# A fitted model's guesses for known or invented materials

In15Zn7Sc7Y21 (space group P4/mmm, #123)
functional: ML-DFT (r2SCAN)
hydrostatic bulk modulus: 63 GPa

Ir3TiEr2 (space group P63/mmc, #194)
functional: ML-DFT (r2SCAN)
hydrostatic bulk modulus: 177 GPa

AgRu3La6 (space group P21/m, #11)
functional: ML-DFT (r2SCAN)
hydrostatic bulk modulus: 43 GPa

GdTiTaO6 (space group P-42m)
functional: ML-DFT (r2SCAN)
hydrostatic bulk modulus: 178 GPa

FeCoY2Ge4 (space group Amm2, #38)
functional: ML-DFT (r2SCAN)
hydrostatic bulk modulus: 99 GPa

Cr3CsF9 (space group P6/mmm, #191)
functional: ML-r2SCAN+U
hydrostatic bulk modulus: 53 GPa

Y5RuAu4 (space group P-62m)
functional: ML-DFT (r2SCAN)
hydrostatic bulk modulus: 93 GPa

Y2PdNiO6 (space group P1)
functional: ML-r2SCAN+U
hydrostatic bulk modulus: 164 GPa

Pt23La3 (space group Pm-3n, #223)
functional: ML-DFT (r2SCAN)
hydrostatic bulk modulus: 213 GPa

AgZn4Al4NbZr10 (space group P4/mmm, #123)
functional: ML-DFT (r2SCAN)
hydrostatic bulk modulus: 113 GPa

C6I8Cu2N4Pt6S (space group P-1, #2)
functional: ML-r2SCAN+rVV10
hydrostatic bulk modulus: 23 GPa

Al3MnPd4La2 (space group P-4m2, #115)
functional: ML-DFT (r2SCAN)
hydrostatic bulk modulus: 99 GPa

CrSi4O11 (space group P1, #1)
functional: ML-r2SCAN+U
hydrostatic bulk modulus: 21 GPa

Ni6Zn2Ti2Sb3 (space group R3m, #160)
functional: ML-DFT (r2SCAN)
hydrostatic bulk modulus: 148 GPa

SnGaTi4N2 (space group R-3m, #166)
functional: ML-DFT (r2SCAN)
hydrostatic bulk modulus: 160 GPa

Cr2NaRb3O8 (space group P-3m1, #164)
functional: ML-DFT (r2SCAN)
hydrostatic bulk modulus: 31 GPa

Pt2Lu3Ca2 (space group C2/m, #12)
functional: ML-DFT (r2SCAN)
hydrostatic bulk modulus: 50 GPa

Ca6Se5S (space group C2/m, #12)
functional: ML-r2SCAN+rVV10
hydrostatic bulk modulus: 56 GPa

Zn5Ag4Zr2 (space group Fmmm, #69)
functional: ML-DFT (r2SCAN)
hydrostatic bulk modulus: 106 GPa

TiScNaO4 (space group Pnma, #62)
functional: ML-DFT (r2SCAN)
hydrostatic bulk modulus: 121 GPa

Ni8Zr (space group I4/mmm, #139)
functional: ML-DFT (r2SCAN)
hydrostatic bulk modulus: 201 GPa

AuPd9Hf2 (space group P4/mmm, #123)
functional: ML-DFT (r2SCAN)
hydrostatic bulk modulus: 183 GPa

Mo6VNb5 (space group Immm, #71)
functional: ML-DFT (r2SCAN)
hydrostatic bulk modulus: 225 GPa

PaTi3O (space group Pm-3m, #221)
functional: ML-DFT (r2SCAN)
hydrostatic bulk modulus: 146 GPa

Ni2MnTiY (space group I-4m2, #119)
functional: ML-DFT (r2SCAN)
hydrostatic bulk modulus: 108 GPa

Bi6Y6SbAsP4Se6 (space group C2/m, #12)
functional: ML-r2SCAN+rVV10
hydrostatic bulk modulus: 49 GPa

Er3In2W4N13 (space group P-1)
functional: ML-DFT (r2SCAN)
hydrostatic bulk modulus: 123 GPa

Bi6YSe8 (space group Fm-3m)
functional: ML-DFT (r2SCAN)
hydrostatic bulk modulus: 50 GPa

PtFe5Cr3 (space group P4/mmm, #123)
functional: ML-DFT (r2SCAN)
hydrostatic bulk modulus: 152 GPa

CoTaTi2 (space group P4/mmm, #123)
functional: ML-DFT (r2SCAN)
hydrostatic bulk modulus: 154 GPa

Zr2TiAuN (space group P4/mmm)
functional: ML-DFT (r2SCAN)
hydrostatic bulk modulus: 173 GPa

Zn7Cu5La (space group Imm2, #44)
functional: ML-DFT (r2SCAN)
hydrostatic bulk modulus: 102 GPa